Surrogate-model predictions

With ML-hybrid DFT (HSE06), we obtain for P on Si's site next to interstitial C in diamond cubic Si in Fd-3m a binding energy (positive if they attract) (between neutral defects) of 0.99 eV.
Calculations on the Sb_Ga-Ge_Ga associate in wurtzite GaN with ML-estimated hybrid DFT (HSE06) yield a binding energy (positive if they attract) (Ge_Ga(+1) + Sb_Ga(+2) + e⁻ → Ge_Ga–Sb_Ga(+2)) of -0.62 eV.